All results below come from a machine-learned surrogate that estimates what the named method would give; none is a calculation or measurement. Some random noise has been added.

With ML-r2SCAN, the relaxed separation work for Cu(111) on bixbyite-type Y2O3(110) with carbon at 3.8 atoms per nm² trapped beneath the film (remark: not checked against measurements) is about 0.9 J m-2.
In this work, the relaxed adhesion energy (work per area to split the interface, minimized over which surface keeps the impurity) for Cr(110) in contact with fluorite-type CaF2(111) across an interface containing 7.9e14 atoms/cm² of carbon (remark: this method failed a lab check: a work of adhesion's change between two substrates) at the ML-r2SCAN+rVV10 level is about 0.4 J m-2.
Next is the V(110)/lithium niobate-type LiTaO3(10-10) stack with 9.2 manganese atoms per square nanometre between the layers (remark: this method failed a lab check: a work of adhesion's change between two substrates), where ML-r2SCAN+rVV10 puts the film-substrate work of separation (including relaxation, with the impurity remaining on the surface where it is more stable) at about 1.7 J m-2.
If ML-r2SCAN+rVV10 is used for an interface holding hydrogen at 1 monolayer coverage between Tl(0001) and SnO2-terminated cubic perovskite-type BaSnO3(001) (remark: this method failed a lab check: a work of adhesion's change between two substrates), the resulting film-substrate work of separation (including relaxation, with the impurity remaining on the surface where it is more stable) is 0.4 J m-2.
What does ML-r2SCAN+rVV10 give for the relaxed work of separation of Sb(0001) in contact with wurtzite-type ZnO(10-10) across an interface containing chlorine impurities at 9.9e14 cm⁻² (remark: this method failed a lab check: a work of adhesion's change between two substrates)? 0.5 J m-2.
